- In0.1875Al0.75Ga0.0625Sb/Hg0.375Cd0.625S0.625Te0.375 on InP(001): ML-HSE06 + SOC (remark: this method failed a lab check) VBO (In0.1875Al0.75Ga0.0625Sb − Hg0.375Cd0.625S0.625Te0.375) 0.84 eV
- In0.25Al0.6875Ga0.0625As/In0.5Ga0.5As0.625P0.375 heterostructure, coherently strained to (001)-oriented GaAs: ML-HSE06 + SOC (remark: this method failed a lab check) VBO (In0.25Al0.6875Ga0.0625As − In0.5Ga0.5As0.625P0.375) -0.24 eV
- MgS/InAs1−xPx (x = 0.3125) heterostructure, coherently strained to (110)-oriented InP: ML-HSE06 + SOC (remark: this method failed a lab check) VBO (MgS − InAs0.6875P0.3125) -2.23 eV
- AlAs1−xSbx (x = 0.5)/InAs1−xPx (x = 0.3125) heterostructure, coherently strained to (001)-oriented Si: ML-HSE06 + SOC (remark: this method failed a lab check) VBO (AlAs0.5Sb0.5 − InAs0.6875P0.3125) 0.05 eV
- In0.3125Ga0.6875Sb/Al0.75Ga0.25As0.25Sb0.75 on GaSb(001): ML-HSE06 + SOC (remark: this method failed a lab check) VBO (In0.3125Ga0.6875Sb − Al0.75Ga0.25As0.25Sb0.75) 0.51 eV
- Si1−xSnx (x = 0.71875)/In0.25Al0.3125Ga0.4375As heterostructure, coherently strained to (110)-oriented Ge: ML-HSE06 + SOC (remark: this method failed a lab check) VBO (Si0.28125Sn0.71875 − In0.25Al0.3125Ga0.4375As) 0.93 eV
- ZnS0.375Se0.625/GaAs on ZnSe(001): ML-HSE06 + SOC (remark: this method failed a lab check) VBO (ZnS0.375Se0.625 − GaAs) -1.04 eV
- In0.75Ga0.25As/In0.875Ga0.125P on InAs(110): ML-HSE06 + SOC (remark: this method failed a lab check) VBO (In0.75Ga0.25As − In0.875Ga0.125P) 0.28 eV
- CdSe/InxGa1−xP (x = 0.875) heterostructure, coherently strained to (001)-oriented GaAs: ML-HSE06 + SOC (remark: this method failed a lab check) VBO (CdSe − In0.875Ga0.125P) -0.22 eV
- AlAs1−xSbx (x = 0.0625)/Ge heterostructure, coherently strained to (001)-oriented GaAs: ML-HSE06 + SOC (remark: this method failed a lab check) VBO (AlAs0.9375Sb0.0625 − Ge) -1.06 eV
- InxAl1−xN (x = 0.0625)/In0.25Al0.375Ga0.375N heterostructure, coherently strained to (0001)-oriented ZnO: ML-HSE06 + SOC (remark: this method failed a lab check) VBO (In0.0625Al0.9375N − In0.25Al0.375Ga0.375N) -0.41 eV
- MgSe/ZnxCd1−xS (x = 0.125) heterostructure, coherently strained to (001)-oriented AlP: ML-HSE06 + SOC (remark: this method failed a lab check) VBO (MgSe − Zn0.125Cd0.875S) -0.14 eV
- Si1−xGex (x = 0.78125)/Si1−xSnx (x = 0.0625) heterostructure, coherently strained to (001)-oriented Si0.75Ge0.25: ML-HSE06 + SOC (remark: this method failed a lab check) VBO (Si0.21875Ge0.78125 − Si0.9375Sn0.0625) 0.57 eV
- InP/Al0.125Ga0.875As0.125Sb0.875 on InAs(001): ML-HSE06 + SOC (remark: this method failed a lab check) VBO (InP − Al0.125Ga0.875As0.125Sb0.875) -0.76 eV
- In0.3125Al0.375Ga0.3125Sb/AlAs1−xSbx (x = 0.9375) heterostructure, coherently strained to (001)-oriented InAs: ML-HSE06 + SOC (remark: this method failed a lab check) VBO (In0.3125Al0.375Ga0.3125Sb − AlAs0.0625Sb0.9375) 0.44 eV
- GaAs0.75Sb0.25/In0.125Al0.875Sb on Zn0.575Cd0.425Se(110): ML-HSE06 + SOC (remark: this method failed a lab check) VBO (GaAs0.75Sb0.25 − In0.125Al0.875Sb) -0.35 eV
- In0.25Ga0.75As0.5625Sb0.4375/AlAs1−xSbx (x = 0.0625) heterostructure, coherently strained to (001)-oriented Al0.75Ga0.25As: ML-HSE06 + SOC (remark: this method failed a lab check) VBO (In0.25Ga0.75As0.5625Sb0.4375 − AlAs0.9375Sb0.0625) 1.13 eV
- AlxGa1−xN (x = 0.1875)/InxAl1−xN (x = 0.25) heterostructure, coherently strained to (10−10)-oriented GaN: ML-HSE06 + SOC (remark: this method failed a lab check) VBO (Al0.1875Ga0.8125N − In0.25Al0.75N) 0.09 eV
- InAs/Al0.6875Ga0.3125As0.4375Sb0.5625 heterostructure, coherently strained to (001)-oriented GaSb: ML-HSE06 + SOC (remark: this method failed a lab check) VBO (InAs − Al0.6875Ga0.3125As0.4375Sb0.5625) -0.18 eV
- In0.1875Ga0.8125As0.5625P0.4375/AlAs1−xPx (x = 0.8125) heterostructure, coherently strained to (001)-oriented GaAs0.875Sb0.125: ML-HSE06 + SOC (remark: this method failed a lab check) VBO (In0.1875Ga0.8125As0.5625P0.4375 − AlAs0.1875P0.8125) 0.62 eV
- Si0.3125Ge0.6875/Al0.375Ga0.625As on AlAs0.9375P0.0625(110): ML-HSE06 + SOC (remark: this method failed a lab check) VBO (Si0.3125Ge0.6875 − Al0.375Ga0.625As) 0.61 eV
- InxGa1−xAs (x = 0.125)/AlAs heterostructure, coherently strained to (110)-oriented GaAs: ML-HSE06 + SOC (remark: this method failed a lab check) VBO (In0.125Ga0.875As − AlAs) 0.65 eV
- Si1−xGex (x = 0.3125)/HgxZn1−xS (x = 0.375) heterostructure, coherently strained to (001)-oriented Si0.5Ge0.5: ML-HSE06 + SOC (remark: this method failed a lab check) VBO (Si0.6875Ge0.3125 − Hg0.375Zn0.625S) 1.00 eV
- In0.875Ga0.125As0.4375P0.5625/InxAl1−xAs (x = 0.5625) heterostructure, coherently strained to (001)-oriented GaAs: ML-HSE06 + SOC (remark: this method failed a lab check) VBO (In0.875Ga0.125As0.4375P0.5625 − In0.5625Al0.4375As) 0.01 eV